Machine-learning estimates for known or invented materials (not simulated directly).

When Rh in Cu at 450 K is calculated with ML-r2SCAN, the free energy of segregation to grain boundaries is -0.1 eV.
We ran ML-r2SCAN on Fe in the Al matrix (T = 850 K) and found that its free energy of segregation to grain boundaries is -0.3 eV.
When Pt in Rh at 800 K is calculated with ML-r2SCAN, the free energy of segregation to grain boundaries is -0.2 eV.
We ran ML-r2SCAN on La in the W matrix (T = 600 K) and found that its free energy of segregation to grain boundaries is -2.7 eV.
We ran ML-r2SCAN on Ca in the Cu matrix (T = 650 K) and found that its free energy of segregation to grain boundaries is -1.4 eV.
When In in the Ti matrix (T = 550 K) is calculated with ML-r2SCAN, the free energy of segregation to grain boundaries is -0.2 eV.
We ran ML-r2SCAN on Hg in the Ni matrix (T = 600 K) and found that its free energy of segregation to grain boundaries is -0.8 eV.
When Re in the Ni matrix (T = 750 K) is calculated with ML-r2SCAN, the free energy of segregation to grain boundaries is -0.2 eV.
We ran ML-r2SCAN on Bi in the Cu matrix (T = 900 K) and found that its free energy of segregation to grain boundaries is -1.0 eV.
When As in the Al matrix (T = 550 K) is calculated with ML-r2SCAN, the free energy of segregation to grain boundaries is -0.5 eV.
We ran ML-r2SCAN on N in Rh at 600 K and found that its free energy of segregation to grain boundaries is -0.9 eV.
We ran ML-r2SCAN on Sc in the Ru matrix (T = 500 K) and found that its free energy of segregation to grain boundaries is -0.6 eV.